Learned estimates of DFT results for real and hypothetical materials (not calculations):

[ML-RPBE] AgSnBi in R-3m, (10-17) facet: adsorption energy of H by RPBE = 0.5 eV
[ML-r2SCAN] SrHgPb in P63mc: resistivity at 300 K = 66 μΩ cm
[ML-r²SCAN+rVV10] Ca-terminated orthorhombic perovskite-type CaSnO3(010)/Au(111) interface (remark: this method failed a lab check): work of separation = 0.8 J/m²
[ML-r2SCAN] Sc4NbCo3Ir6Pt2 in P-4m2: plasma frequency = 3.3 eV
[ML-r2SCAN] HfO2 with a largely disordered Zr3Tc metal gate (remark: a learned potential made the glass): unrelaxed work of separation = 3.8 J/m²
[ML-r²SCAN+rVV10 with HSE06 band edges] ordered Cd0.5Hg0.5Te0.75S0.25 in Ama2, Te antisite on the Cd site (TeCd), optimal growth conditions for forming the defect (remark: further charges may be stable): formation energy with Fermi level in mid gap = 1.3 eV
[ML-r2SCAN] MgZrRhAl in F-43m (remark: without LO-TO splitting): highest zone-center phonon frequency = 337 cm⁻¹
[ML-r2SCAN] KV3Te3 in R-3, (11-26) facet: work function = 3.8 eV
[ML-r²SCAN+rVV10] tetragonal TaBO4(100)/cubic HfO2(110) interface (remark: this method failed a lab check): work of separation = 1.7 J/m²
[ML-HSE06] CaZnSnN2 in P21, Sn-site vacancy (VSn) (remark: further charges may be stable): transition level above valence band (0/-1) = 0.7 eV
[ML-r²SCAN+rVV10] K3AlBi2 in Ibam: estimated band gap = 0.6 eV
[ML-r2SCAN] Sr2Hf7O16 in P-31m, (2-1-11) facet: ionization potential = 6.6 eV
[ML-HSE06] ordered Ti0.875Zr0.125O2 in P1, Ti self-interstitial (Ti_i) (remark: further charges may be stable): transition level above valence band (+1/0) = 3.8 eV
[ML-HSE06+SOC] Si1−xGex (x = 0.46875)/Ge interface, (110) orientation, at the in-plane lattice constant of Si (remark: this method failed a lab check): electron barrier from the first layer into the second = 0.0 eV
[ML-r2SCAN] BiVO4 (bismuth vanadium tetraoxide) in Pbcn, neutral O-site vacancy (v_O), oxygen chemical potential at its upper limit: formation energy = 4.1 eV
[ML-r2SCAN] non-crystalline Si25.5Y11.8Sr2O40.7N20 (remark: a learned potential made the glass): formation energy = -2.5 eV/atom